Estimates, from a fitted model

Columns: ML-estimated forbidden gap [electron volts]; ML-estimated volume per atom [Å³]; ML-estimated melting temperature T_m [K]; ML-estimated formation enthalpy [eV per atom]; ML-estimated thermal conductivity λ [W/(m K)]
Nb₇Cu₃O₁₉: 1.7 11.71 1567 -2.5 2.3
C2/m InBi₂IO₄: 2.0 17.88 1330 -1.4 1.4
Mn₃Se₄Cd: 2.7 25.5 1425 -0.78 2.7
Ba0.2Cs0.8Fe2Se3: 0.62 27.5 1173 -0.8 1.5
Cs₀.₁Rb₀.₉CaF₃: 10.9 17.89 1371 -3.7 2.4
HfSb₂Te₄S: 0.51 29.5 1096 -0.51 0.8
In3GaS6: 2.5 23.4 1282 -0.8 1.4
NaIr₂Se₄: 0.58 20.9 1336 -0.54 3.1
Ag₀.₈In₀.₇₉Sn₀.₂₁S₂: 1.8 22.6 1086 -0.52 0.73
Cs2SnBr0.21Cl5.79: 4.4 31.1 794 -1.8 0.72
Ba₂Sr₂CeAs₄: 0.78 31.5 1706 -1.4 1.0
Na₃Mn₂Sb₇S₁₄: 1.4 23.9 845 -0.60 1.0
Cr0.85Co0.15AgSe2: 0.55 20.6 1152 -0.49 0.50
Al₀.₁In₀.₅₃Ga₀.₃₅₁₅Fe₀.₀₁₈₅Sb: 0.49 31.2 824 -0.16 3.5
Bi2VNiO6: 1.9 12.74 1320 -1.7 1.5
RbCa₀.₂Mg₀.₈CO₃F: 7.2 13.60 1237 -2.5 1.7